Output of a DFT surrogate for known or invented materials (not calculations):

Calculations on Pm-3m praseodymium hexaboride (111) grown on Pnnm tetraindium triselenide (010) with ML-r²SCAN+rVV10 (remark: this method failed a lab check) yield a work of separation of 0.41 J m⁻². Calculations on the interface between ZrNi and 4H-SiC(000-1) with ML-DFT-r2SCAN yield an interfacial energy of 1.26 J m⁻². Calculations on an O dopant on a N site in Ga2C3N6 (R-3c, No. 167) with ML-DFT-HSE06 (remark: further charges may be stable) yield a trap level E_t − E_v (0/1+) of 2.99 eV. Calculations on a single Ga ↔ In site swap in GaInSb2 (R3m, No. 160) (charge: 0) with ML-r²SCAN+rVV10 yield a site-exchange energy for two neighboring atoms of -0.16 eV. With ML-DFT-r2SCAN, we obtain for a single Eu ↔ Si site swap in Pd2EuSi2 (I4/mmm, No. 139) (charge: 0) a site-exchange energy for two neighboring atoms of 4.10 eV. Calculations on an amorphous V0.6Hf0.4O2.3/InGaAs2 stack with ML-r²SCAN with hybrid band edges (remark: a learned potential made the glass; this method failed a lab check) yield a ΔE_c (V0.6Hf0.4O2.3 relative to InGaAs2) of 1.60 eV. Calculations on an arsenic(01-12) contact to monolayer antimony telluride with ML-r²SCAN+rVV10 with HSE06 band edges (remark: this method failed a lab check) yield a Schottky barrier to the conduction band of -0.04 eV. With ML-r²SCAN with HSE06's shift, we obtain for glassy Ge6Sb14Te24Se56 (at.%) (remark: a learned potential made the glass; this method failed a lab check) an estimated E_g (Tauc) of 1.00 eV. Calculations on Ge0.15625Si0.84375/Si0.0625Ge0.84375Sn0.09375 on a (001) Si substrate with ML-HSE06 + spin-orbit coupling (remark: this method failed a lab check) yield a CBO (Si0.0625Ge0.84375Sn0.09375 relative to Si0.84375Ge0.15625) of 0.22 eV. With ML-DFT-r2SCAN, we obtain for CdPd2Yb2 (P4/mbm, No. 127) a ΔH_f of -0.75 eV per atom. With ML-DFT-r2SCAN, we obtain for the CuBeZr (10-11) surface (P63/mmc, No. 194) an E_surf of 1.94 J m⁻². With ML-DFT-r2SCAN, we obtain for the (0001) surface of CsInHfF6 (P312) an ionization potential of 5.69 eV. With ML-DFT-r2SCAN, we obtain for KCsTeSeO7 (P-1, No. 2) a clamped-ion permittivity ε_∞ computed with the r2SCAN functional of 2.66. Calculations on R-3m CdCl2(0001) on Fd-3m C(110) with ML-r²SCAN+rVV10 with HSE06 band edges yield a VBO (CdCl2 relative to C) of -1.98 eV. Calculations on Ba2SrTa4Nb2O18 (Pmmn) with ML-DFT-r2SCAN (remark: without LO-TO splitting) yield a highest phonon wavenumber at q = 0 (without LO–TO splitting) of 933 1/cm. Calculations on amorphous Sb48Ga21Zn20Si11 oxide with ML-r²SCAN+rVV10 (remark: a learned potential made the glass) yield an elastic modulus of 92 GPa. With ML-r²SCAN+rVV10 with HSE06 band edges, we obtain for Au(111) on Ta3N5(110) (pseudobrookite structure) a Schottky barrier to the conduction band of 0.63 eV. Calculations on Sb4Te5S (P21/m, No. 11) with ML-r²SCAN+rVV10 yield an estimated E_gap of 0.33 eV. With ML-DFT-r2SCAN, we obtain for Al2RhLi (P-3m1, No. 164) an electron-phonon resistivity at 300 K of 10.5 μΩ-cm. Calculations on CuHf4N3 (R-3m) with ML-DFT-r2SCAN yield an estimated E_gap of 0.00 eV. With ML-DFT-r2SCAN, we obtain for the (0001) surface of GdFe9W8 (P6/mmm) an electron work function of 3.93 eV. With an ML model of the study of adsorption in HSE06 (starting from r²SCAN's structures), we obtain for the GaCo5Sc2 (221) surface (Cmmm, No. 65) an E_ads of CO (HSE06) of -2.38 eV. With ML-DFT-r2SCAN, we obtain for W at infinite dilution in Pt (platinum) (Pm-3n, No. 223) a solution enthalpy referenced to the pure solute element of -1.79 eV. Calculations on In0.8125Al0.1875As0.75Sb0.25/gallium antimonide on a (001) AlAs0.4375Sb0.5625 substrate with ML-HSE06 + spin-orbit coupling (remark: this method failed a lab check) yield a CBO (GaSb relative to In0.8125Al0.1875As0.75Sb0.25) of 0.73 eV.